Estimated by a model fitted to DFT

4H-SiC [P63mc], nearest-neighbour configuration of one Ru atom in place of a host Si atom and a single B atom replacing Si by surrogate HSE06 → binding energy of the neutral pair 1.97 eV